Rough figures, taken from calculations and perturbed at random

| compound | case | theory | remark | result |
|---|---|---|---|---|
| diamond cubic elemental silicon | Cu_i–Sn_Si complex | approximate HSE06 | - | binding energy Eb for neutral pair from neutral constituents (> 0 is attractive) 0.42 eV |
| antiferrodistortive strontium titanium trioxide | V_Ti–Nb_Ti complex | approximate HSE06 | sensitive to the host's soft mode; the perfect host can distort, which the reference lacks; Nb_Ti–v_Ti can rearrange into a lower defect; v_Ti can rearrange into a lower defect | binding energy Eb for Nb_Ti (q = +1) + V_Ti (q = -4) → (Nb_Ti–V_Ti) (q = -3) (> 0 is attractive) -0.33 eV |